Estimates, from a fitted model

K2PdI0.7Br3.3; ML-estimated band gap; 1.5 eV
Lu2S4Sr? ML-estimated band gap E_g is 3.06 eV.
In contrast, CoS4Sb2 has an ML-estimated band gap E_g of 0.88 eV.
The ML-estimated band gap of Cu3Fe6O15PbSe equals 1.7 electron volts.